Estimates from a network trained on simulations for materials that may not exist.

Q: What does ML-r²SCAN+rVV10 give for HF (hydrogen fluoride) (Cmcm, no. 63)?
A: The formation enthalpy is -1.69 eV per atom.

Q: What does ML-HSE06 give for BiHI2 (R3m, no. 160)?
A: The estimated band-gap energy is 2.64 eV.

Task: estimate the ML-HSE06 result for ZrPtI6 (P-31m, no. 162).
Answer: estimated band-gap energy 2.00 eV

Task: estimate the ML-HSE06 result for a substitutional antimony impurity at the niobium site in Na2BiTiNb3O4F16 (P1, no. 1) (remark: further charges may be stable).
Answer: transition level ε(0/1-) measured from the VBM 4.58 eV

Task: estimate the ML-r²SCAN with HSE06 band edges result for a substitutional lithium impurity at the cadmium site in ordered Cd0.5Zn0.5O (Pna21, no. 33) (remark: further charges may be stable).
Answer: transition level ε(1+/0) measured from the VBM 0.12 eV

Task: estimate the ML-r²SCAN result for the AmGeF7(121) surface (Pnnm, no. 58).
Answer: ionization potential 7.41 eV

Q: What does ML-r²SCAN+rVV10 give for BaH2Cl4 (Pbcm, no. 57)?
A: The static dielectric constant ε_0 is 7.3.

Q: What does ML-r²SCAN give for the SrNb3RhB4(101) surface (P2, no. 3)?
A: The surface energy γ is 1.80 J m⁻².